orthorhombic Rb₅OIBr₂ (space group Immm) / ML-r²SCAN+rVV10 / estimated energy gap 1.17 eV
Mg6Cr3Ir10Pd5 (space group Pbam) / ML-DFT-r2SCAN / estimated energy gap 0.00 eV
rhombohedral Nb₃HfMg₄N₈ (space group R3̄m) / ML-DFT-r2SCAN / estimated energy gap 0.00 eV
triclinic Ni₁₄TlZr₃B₁₅O₄₄ (space group P1̄) / ML-r²SCAN+U / estimated energy gap 2.84 eV